At the ML-r2SCAN+rVV10 level, tetragonal LiCd₂BTe₄ in I4̄2m shows a directionally averaged lattice thermal conductivity κ_l at 300 K for a monoisotopic composition (Peierls–Boltzmann equation, r2SCAN) of 3.3 W/m-K. At the ML-DFT-r2SCAN level, monoclinic BeAl₄S₇ in C2/m shows a directionally averaged lattice thermal conductivity κ_l at 300 K for a monoisotopic composition (Peierls–Boltzmann equation, r2SCAN) of 3.8 W/m-K. According to ML-r2SCAN+rVV10, monoclinic NbI₃Br in C2/m has a directionally averaged lattice thermal conductivity κ_l at 300 K for a monoisotopic composition (Peierls–Boltzmann equation, r2SCAN) of 1.23 W/m-K. At the ML-DFT-r2SCAN level, cubic AgFeCr₄Se₈ in F4̄3m (at a temperature of 300 K) shows a lattice thermal conductivity κ_pure of isotopically pure material of 6.2 W/m-K. At the ML-r2SCAN+rVV10 level, Rb2Te5 in Cmcm (at 300 K) shows a lattice thermal conductivity κ_pure of isotopically pure material of 0.57 W/m-K. At the ML-r2SCAN+rVV10 level, orthorhombic Li₃Be₃As₂P in Cmcm (at a temperature of 300 K) shows a lattice thermal conductivity κ_pure of isotopically pure material of 4.9 W/m-K. At the ML-DFT-r2SCAN level, orthorhombic BeTeO₃ in Pbca (temperature: 300) shows a directionally averaged lattice thermal conductivity κ_l at 300 K for a monoisotopic composition (Peierls–Boltzmann equation, r2SCAN) of 3.4 W/m-K. At the ML-r2SCAN+rVV10 level, monoclinic AgCdGaTe₃ in Cm (at a temperature of 300 K) shows a lattice thermal conductivity κ_pure of isotopically pure material of 1.64 W/m-K. According to ML-DFT-r2SCAN, monoclinic Ca₃Zn₃As₂IrO₁₄ in C2/m has a directionally averaged lattice thermal conductivity κ_l at 300 K for a monoisotopic composition (Peierls–Boltzmann equation, r2SCAN) of 3.5 W/m-K. According to ML-DFT-r2SCAN, monoclinic Ba₂TiSiP₄ in C2 (temperature: 300) has a directionally averaged lattice thermal conductivity κ_l at 300 K for a monoisotopic composition (Peierls–Boltzmann equation, r2SCAN) of 1.97 W/m-K. According to ML-r2SCAN+rVV10, rhombohedral CdAl₄P₄Se in R3m has a directionally averaged lattice thermal conductivity κ_l at 300 K for a monoisotopic composition (Peierls–Boltzmann equation, r2SCAN) of 16.2 W/m-K. According to ML-r2SCAN+rVV10, Ra2Ca2BiPO in C2 (at 300 K) has a lattice thermal conductivity κ_pure of isotopically pure material of 1.76 W/m-K. According to ML-DFT-r2SCAN, AgCd2BO4 in P1 (at 300 K) has a lattice thermal conductivity κ_pure of isotopically pure material of 1.23 W/m-K. According to ML-r2SCAN+rVV10, Zn2CaS3 in Fdd2 has a directionally averaged lattice thermal conductivity κ_l at 300 K for a monoisotopic composition (Peierls–Boltzmann equation, r2SCAN) of 2.61 W/m-K. At the ML-DFT-r2SCAN level, rhombohedral Sr₂InS₃Br in R3̄m (at a temperature of 300 K) shows a lattice thermal conductivity κ_pure of isotopically pure material of 2.73 W/m-K. According to ML-r2SCAN+rVV10, orthorhombic Ba₂CdAs₂ in Ibam has a directionally averaged lattice thermal conductivity κ_l at 300 K for a monoisotopic composition (Peierls–Boltzmann equation, r2SCAN) of 1.39 W/m-K.